Estimated by a model fitted to DFT

## monoclinic HfO2 (P21/c), Ag on Hf's site next to Te on O's site
surrogate HSE06 results
binding energy (positive if they attract) (Ag_Hf(-3) + Te_O(0) → Ag_Hf–Te_O(-3)): 1.29 eV